Estimates, from a fitted model

# ML-estimated unit-cell parameter c [angstroms]; ML-estimated volume per atom [Å³]; ML-estimated thermal conductivity [W m⁻¹ K⁻¹]
KAlBr4 (P4/mbm, no. 127) | 7.8 35 0.56
La2LuBrO4 (P4/mmm) | 11.2 18.0 2.98
Hf6YP2 (P-62m, no. 189) | 4.17 20 15.7
K3Fe2P3O12 (R-3, no. 148) | 13.0 13.7 3.76
LaCu4Sb3 (P4/nmm) | 9.1 19.9 18.7
BePdF6 (R-3, no. 148) | 13.4 11.6 3.75
ReW2S9 (P4/nmm, no. 129) | 6.3 24 4.94
Y2B5Pt14 (I41/amd, no. 141) | 7.5 14.7 31.9
Ti2SrNiO6 (R-3, no. 148) | 15.2 11.5 2.59
KAgTe (P4/nmm, no. 129) | 7.5 30 0.87
ScHoF6 (R-3, no. 148) | 10.6 17.2 4.45
GdZnGa (P-62m) | 5.2 21 10.2
GdB2Rh2C (I4/mmm, no. 139) | 9.5 12.3 19.0
CaZnGe (P63mc) | 7.4 21 3.16
Tm2Ti3B4 (P41212, no. 92) | 7.2 13.6 27.8
Ir0.95Co0.05O2 (P42/mnm, no. 136) | 3.82 10.6 78
Ce2Ni2I (P-6m2, no. 187) | 9.2 25 2.45
LuGa2Ru5 (I4/mmm) | 7.5 15.0 12.5
AgCeS2 (I41/amd, no. 141) | 10.7 23 1.20
Ce3RuSb5 (P63/mcm, no. 193) | 6.4 27 1.49
GdMnP (P4/nmm) | 6.7 18.6 3.61
Ca2NiGe3 (P6/mmm, no. 191) | 4.11 21 15.9
Sn2Sb2Te4Se (R-3m, no. 166) | 28.6 31 0.492
Ga0.99Al0.01PO4 (I41/amd, no. 141) | 12.3 12.7 4.04